About these data: all values are estimated by a machine-learned model of the named method and are neither calculated nor measured. Some random noise has been added.

For reference, the ML-HSE06 binding energy (separated minus paired, all defects neutral) for an empty O lattice site and substitutional Sb on the O site in adjacent positions in the ZrSiO4 (I41/amd) lattice is 3.7 eV.
At the ML-HSE06 level, the pair binding strength (energy by which the neutral pair lies below its separate neutral constituents) for the Fe_Si substitutional defect paired with one Cu atom in place of a host Si atom at nearest-neighbour distance in silicon is 0.53 eV.
The ML-HSE06 pairwise binding energy for one Cu atom in place of a host Si atom with Sb occupying one Si site as its nearest neighbour in SiGe, ordered as zinc blende (the real alloy is random) (remark: all defects neutral) is 1.21 eV.
At the ML-HSE06 level, the binding energy (energy released when two neutral defects form a neutral pair) for the 1NN complex of the Si_P substitutional defect with one Re atom in place of a host In atom in zinc-blende InP is 0.6 eV.
With the ML-HSE06 functional, the neutral-pair binding energy (positive when the pair is more stable than its separate neutral parts) for Si (Fd-3m) with W at an interstitial site sitting right next to substitutional Ni works out to 2.37 eV.
According to ML-HSE06, the pair dissociation energy (energy needed to split the neutral pair into isolated neutral defects) for an interstitial F atom next to Au at a site normally held by Ge in SiGe (F-43m) equals 0.76 eV.
Our ML-r2SCAN estimate of the interface segregation energy (lowest-energy interface site minus semiconductor bulk site) for the C-on-Si substitution located at the Si(111)/YSb (rock salt) boundary (remark: an idealized interface) is -1.4 eV.
Using ML-HSE06, we find that the defect binding energy (pair and separate parts all uncharged, positive means bound) for interstitial Co immediately neighbouring interstitial Zn in Ge is about 1.3 eV.
The segregation energy (energy change on moving the dopant from inside the semiconductor to its most stable interface site) that ML-r2SCAN assigns to LaCu2 on Si(111) with Se substituting for Si at the interface (remark: an idealized interface) is -2.4 eV.
Evaluating the minimum segregation energy (interface minus semiconductor interior, at the most favourable site) for the Ni3Sn4 (relaxed from COD 2106093)/Si(111) interface with one N atom in an interstitial position (remark: an idealized interface) with ML-r2SCAN gives -1.4 eV.
